ML-HSE06+SOC gives the In0.5Ga0.5As0.1875P0.8125–AlAs1−xSbx (x = 0.75) heterointerface on AlSb(001) (remark: this method failed a lab check) an electron barrier from In0.5Ga0.5As0.1875P0.8125 into AlAs0.25Sb0.75 of 0.87 eV.

ML-hybrid DFT (HSE06) predicts that amorphous 34.6Al2O3–49.6SiO2–15.8Ta2O5 (mol%) (remark: a learned potential made the glass) has a predicted electronic gap counting tail states of 5.02 eV.

ML-r2SCAN+rVV10 gives amorphous Ge48Sb12Te21Se19 (remark: a learned potential made the glass) a formation energy per atom of 0.02 eV per atom.

ML-hybrid DFT (HSE06) predicts that Ba2Ca6CeY6PbO21 (Pmm2) has an ε_inf of 3.79.